a-Pb25.9Ti6.7La5.9W3.3O58.2; ML-r²SCAN with HSE06's shift (remark: a learned potential made the glass; this method failed a lab check); estimated Eg (Tauc) 3.05 eV
Be3GaP3 (space group Pnma); ML-DFT-HSE06; estimated band-gap energy 0.96 eV
BiCuS2(100) grown on MnSe(100); ML-r²SCAN+rVV10 with HSE06 band edges; valence band offset of BiCuS2 with respect to MnSe -0.45 eV
Ca0.5Pb0.5HfO3/Y0.5Bi0.5ScO3 interface, coherently strained to (001)-oriented CaZr0.75Hf0.25O3; an ML model of a dielectric-dependent hybrid + SOC (remark: this method failed a lab check); valence band offset of Ca0.5Pb0.5HfO3 with respect to Y0.5Bi0.5ScO3 0.10 eV
SrCaLaScO6 (space group P1); ML-r²SCANh; optical permittivity ε_opt 3.93
TiW(100) [bcc (100)] on RuSi(100); ML-r²SCAN+rVV10 (remark: this method failed a lab check); work of separation W_sep 4.87 J/m2
monoclinic La2InCuP4O16 (space group P21/c); ML-DFT-r2SCAN; electron effective mass 14.4 m_0
PdSb/4H-SiC(000-1) interface; ML-r²SCAN with HSE06 band edges (remark: this method failed a lab check); barrier height ΦBn 1.31 eV
Cd4OSe3 (space group Pmn21), N on O's site; ML-r²SCAN with HSE06 band edges (remark: further charges may be stable); (0/+1) level relative to the valence band maximum 0.18 eV
monoclinic FrNdMo2O8 (space group P2/c); ML-r²SCAN+U (remark: 4f levels left out); estimated band-gap energy 4.02 eV
Al (space group Fm-3m), dilute Cr solute; ML-DFT-r2SCAN; enthalpy of solution from the pure element -0.38 eV
TiSnO4 (space group Cm), Te on O's site, in the growth that favours it most; ML-r²SCAN with HSE06 band edges (remark: further charges may be stable); formation energy with the Fermi level at midgap 2.31 eV
a-Si–Y–O–N (27.7 at.% Si, 10.8 at.% Y, 41.2 at.% O and 20.3 at.% N); ML-r²SCAN+rVV10 (remark: a learned potential made the glass); elastic modulus 119 GPa
Pmmn CuTe(001) on F-43m InAs(110); ML-r²SCAN+rVV10 (remark: this method failed a lab check); work of separation W_sep 0.24 J/m2
TmMg(100) on a GaP(100) substrate; ML-r²SCAN+rVV10 with HSE06 band edges (remark: this method failed a lab check; 4f levels left out); barrier height ΦBn 1.24 eV
tetragonal Hf3As4(111) (space group P4/nmm); ML-DFT-r2SCAN; surface formation energy 0.83 J/m2
monoclinic W2Ni5Pt5 (space group C2/m); ML-DFT-r2SCAN; plasma frequency ωp 2.75 eV
hexagonal LaI3 (lanthanum triiodide) (space group P63/m); ML-r²SCAN+rVV10; estimated band-gap energy 2.63 eV
Fm-3m Co(100) on P63mc AlN(0001)B, fit 3; ML-r²SCAN+rVV10 with HSE06 band edges (remark: this method failed a lab check); barrier height ΦBn 2.73 eV
orthorhombic Mg3SnP2Se2 (space group Pnma), point defect Se_P; ML-r²SCAN+rVV10 with HSE06 band edges (remark: further charges may be stable); (0/+1) level relative to the valence band maximum 1.64 eV
tetragonal In3S (space group I-4); ML-DFT-r2SCAN; enthalpy of formation -0.26 eV/atom
rhombohedral BaPt2Al9 (space group R-3m); ML-DFT-r2SCAN; plasma frequency ωp 3.52 eV
rhombohedral ScNaSe2 (space group R-3m), point defect Br_Se; an ML model of the study of a defect (r²SCAN+rVV10, against HSE06's band edges) (remark: further charges may be stable); E_f(defect) at EF = (EV + EC)/2 for the most favorable chemical potentials -0.33 eV
crystalline RuV/Al2O3 stack; ML-DFT-r2SCAN (remark: a learned potential made the glass; this method failed a lab check); gate electrode EWF 4.37 eV